Machine-learning estimates, not calculations

Calculations on C on Sr's site next to Hf on Ti's site in tetragonal SrTiO3 [I4/mcm] with surrogate HSE06 (remark: shallow levels aren't counted) yield a (0/2+) CTL below the CBM of 1.08 eV.
Calculations on the C_Y–Ta_Y complex in cubic yttrium oxide with ML-estimated HSE06 (remark: shallow levels aren't counted) yield a (0/1+) CTL above the VBM of 4.17 eV.
Calculations on the Nb_Sc–Ta_Sc complex in cubic scandium oxide [Ia-3] with estimated HSE06 yield a complex binding energy ((Nb_Sc–Ta_Sc)^• from Nb_Sc^× + Ta_Sc^•, energy released on pairing) of 0.42 eV.
With surrogate HSE06, we obtain for the As_N–Mn_i complex in aluminum nitride a complex binding energy ((As_N–Mn_i)^•••• from As_N^• + Mn_i^•••, energy released on pairing) of -0.19 eV.
Calculations on the Al_In–Ni_In complex in indium phosphide with ML-estimated HSE06 (remark: shallow levels aren't counted) yield a (0/1+) CTL above the VBM of 0.05 eV.
Calculations on Hf on Al's site next to Te on O's site in alpha-Al2O3 [R-3c] with ML-HSE06 yield a complex binding energy (E_F at the CBM, energy released on pairing) of 1.13 eV.
Calculations on the Si_Zr–W_Zr complex in monoclinic zirconia [P21/c] with ML-estimated HSE06 (remark: shallow levels aren't counted) yield a (1−/0) CTL above the VBM of 4.74 eV.
With ML-estimated HSE06, we obtain for Ba on Hf's site next to interstitial H in HfO2 [Pca21] a complex binding energy ((Ba_Hf–H_i)^• from Ba_Hf^× + H_i^•, energy released on pairing) of 0.39 eV.
Calculations on the Be_Si–Cl_Si complex in zinc blende silicon carbide with ML-predicted HSE06 yield a complex binding energy ((Be_Si–Cl_Si)′ from Be_Si′′ + Cl_Si^•, energy released on pairing) of 1.56 eV.
Calculations on Ag on In's site next to interstitial F in bixbyite In2O3 [Ia-3] with ML-HSE06 yield a complex binding energy ((Ag_In–F_i)′′′ from Ag_In′′ + F_i′, energy released on pairing) of -0.58 eV.
Calculations on the Te_O–Va_O complex in bromellite (beryllium oxide) with surrogate HSE06 (remark: shallow levels aren't counted) yield a (2+/3+) CTL below the CBM of 8.93 eV.
Calculations on the K_B–Si_B complex in zinc blende boron arsenide with surrogate HSE06 yield a complex binding energy ((K_B–Si_B)′ from K_B′′ + Si_B^•, energy released on pairing) of 0.74 eV.
Calculations on diffusion of interstitial vanadium in IGZO [P2/m] (ordered crystalline, q = +5) with ML-estimated r2SCAN yield a migration barrier of 1.6 eV.
With ML-predicted HSE06, we obtain for the Sc_Ga–Zn_Ga complex in β-gallium oxide (remark: shallow levels aren't counted) a (1−/0) CTL above the VBM of 0.98 eV.
With ML-predicted r2SCAN, we obtain for Cr migration by the interstitial mechanism in CdTe [F-43m] (zinc-blende, charge +1) a migration barrier of 0.47 eV.
Calculations on the S_N–Ta_Ga complex in gallium nitride with surrogate HSE06 yield a complex binding energy (neutral pair from neutral constituents, energy released on pairing) of 0.35 eV.